Learned estimates of DFT results for real and hypothetical materials

Calculations on ScRh4CuAl2 [P4/mmm] with ML-r2SCAN yield an ε2 at 633 nm of 21.2.
Calculations on Ac3S4 [Cmmm] with ML-r2SCAN yield an ε2 at 633 nm of 0.5.